Just to confirm, the room-temperature ML-estimated index of refraction of VH₄IO₃ is 1.94.